Estimates for ideal, clean interfaces

Calculations on a film of Mo₃Ge(100) on Ta₃B₂(100) with ML-estimated r²SCAN+rVV10 yield an ideal work of separation (W_sep) of 5.12 J m-2.
With ML-estimated r²SCAN+rVV10, we obtain for a film of LaH₂(110) on Ba₃V₂O₈(0001) (remark: this method failed a lab check: work of separation) an ideal work of separation (W_sep) of 0.63 J m-2.
With ML-estimated r²SCAN+rVV10, we obtain for a film of AlB2-type YSi₂(101̄0) on orthorhombic SrZrO₃(001) (remark: this method failed a lab check: work of separation) an ideal work of separation (W_sep) of 1.18 J m-2.
Calculations on a film of Pd₂B(010) on Gd₂BiO₂(001) with ML-estimated r²SCAN+rVV10 yield an ideal work of separation (W_sep) of 2.66 J m-2.